ML-RPBE predicts that the (110) surface of Ru2WZn in Fm-3m has an adsorption energy of atomic hydrogen at the GGA-RPBE level of -0.58 eV.